Ba3YInSe6 [R-3c] by ML-r2SCAN+rVV10 → highest phonon frequency 221 cm-1
BiZn2MnSe4 [P1] by ML-DFT (r2SCAN) → highest phonon frequency 238 cm-1